Machine-learning estimates, not calculations

At the ML-estimated DFT-HSE06 level, Te on Si's site next to interstitial Na in diamond cubic Si (Fd-3m) shows a binding energy E$_{b}$ for E$_{F}$ at the VBM (positive = bound) of -0.74 eV.

At the ML-predicted DFT-HSE06 level, the N–Au complex (N$_{\mathrm{C}}$–Au$_{\mathrm{C}}$) in 4H-silicon carbide shows a binding energy E$_{b}$ for E$_{F}$ at the VBM (positive = bound) of -0.19 eV.

At the surrogate DFT-HSE06 level, interstitial Co next to interstitial Na in HfO2 (Pca21) shows a binding energy E$_{b}$ for Co$_{\mathrm{i}}^{+}$ + Na$_{\mathrm{i}}^{+}$ ⇌ (Co$_{\mathrm{i}}$-Na$_{\mathrm{i}}$)$^{2+}$ (positive = bound) of -0.05 eV.

At the estimated DFT-HSE06 level, the O–N complex (O$_{\mathrm{i}}$–N$_{\mathrm{i}}$) in monoclinic zirconia shows a binding energy E$_{b}$ for N$_{\mathrm{i}}^{-}$ + O$_{\mathrm{i}}^{2-}$ ⇌ (N$_{\mathrm{i}}$-O$_{\mathrm{i}}$)$^{3-}$ (positive = bound) of 0.03 eV.

At the estimated DFT-HSE06 level, the Ti–Ti complex (Ti$_{\mathrm{Ga}}$–Ti$_{\mathrm{Ga}}$) in wurtzite gallium nitride shows a binding energy E$_{b}$ for Ti$_{\mathrm{Ga}}^{0}$ + Ti$_{\mathrm{Ga}}^{0}$ ⇌ (Ti$_{\mathrm{Ga}}$-Ti$_{\mathrm{Ga}}$)$^{0}$ (positive = bound) of 0.34 eV.

At the ML-predicted DFT-HSE06 level, Be on Al's site next to interstitial Na in α-Al2O3 (R-3c) shows a binding energy E$_{b}$ for E$_{F}$ at the CBM (positive = bound) of 0.24 eV.

At the ML-predicted DFT-HSE06 level, the H–Co complex (H$_{\mathrm{i}}$–Co$_{\mathrm{i}}$) in diamond-cubic germanium (Fd$\bar{3}$m, No. 227) shows a binding energy E$_{b}$ for Co$_{\mathrm{i}}^{+}$ + H$_{\mathrm{i}}^{-}$ ⇌ (Co$_{\mathrm{i}}$-H$_{\mathrm{i}}$)$^{0}$ (positive = bound) of 0.98 eV.

According to ML-predicted DFT-HSE06, Cl on S's site next to interstitial N in 2H-MoS2 (P63/mmc) has a binding energy E$_{b}$ for neutral pair from neutral constituents (positive = bound) of 0.95 eV.

According to surrogate DFT-HSE06, Ge on Hf's site next to Y on Zr's site in HfZrO4 (Pc) (an ordered alloy) has a binding energy E$_{b}$ for Ge$_{\mathrm{Hf}}^{+}$ + Y$_{\mathrm{Zr}}^{0}$ ⇌ (Ge$_{\mathrm{Hf}}$-Y$_{\mathrm{Zr}}$)$^{+}$ (positive = bound) of 0.46 eV.

According to ML-estimated DFT-HSE06, the vacancy–Se complex (v$_{\mathrm{Si}}$–Se$_{\mathrm{N}}$) in β-silicon nitride has a binding energy E$_{b}$ for Se$_{\mathrm{N}}^{+}$ + v$_{\mathrm{Si}}^{3-}$ ⇌ (Se$_{\mathrm{N}}$-v$_{\mathrm{Si}}$)$^{2-}$ (positive = bound) of 4.32 eV.